Learned estimates of DFT results for real and hypothetical materials.

ML-r2SCANh, of the electrons alone, at long wavelengths run on Sr2(CN2)Br2 [C2/m] finished: Δn = 0.192
ML-r2SCAN run on double perovskite MoZnSr2O6 [I4/m] finished: Δn = 0.005
ML-HSE06 run on ordered Cd0.125Zn0.875Se [F-43m] finished: Δn = 0.000
ML-r2SCAN+U and HSE06 run on CoAl2SnO6 [R3] finished: Δn = 0.032
ML-HSE06 run on strontium scandium oxide (SrSc12O19) [P63mc] finished: Δn = 0.028
ML-r2SCANh, of the electrons alone, at long wavelengths run on yttrium niobium oxide (YNbO4) [Cmc21] finished: Δn = 0.092
ML-r2SCAN, of the electrons alone, at long wavelengths run on strontium gallium oxide (Sr3Ga4O9) [Cmm2] finished: Δn = 0.021
ML-r2SCAN+U and PBEsol+U run on actinium manganese oxide (Ac2MnO4) [I4/mmm] finished: Δn = 0.052
ML-HSE06 run on ordered Sr0.75Ca0.25Se [Cmmm] finished: Δn = 0.000
ML-HSE06, of the electrons alone, at long wavelengths run on Zn2P2O7 [C2/m] finished: Δn = 0.032
ML-HSE06 run on Mo2Fe6Ca6Ra3O22 [C2/m] finished: Δn = 0.159
ML-HSE06 run on Hg2SiSe2S2 [C2] finished: Δn = 0.203
ML-HSE06 run on Ba3Ge6O12Br2 [P-3] finished: Δn = 0.030
ML-HSE06 run on rubidium gallium oxide (Rb7GaO5) [Pmn21] finished: Δn = 0.014
ML-r2SCAN run on beryllium gallium tin arsenide (BeGa2SnAs4) [I-42m] finished: Δn = 0.038
ML-HSE06 run on Be6Sm6Si3As2S18 [Pbam] finished: Δn = 0.051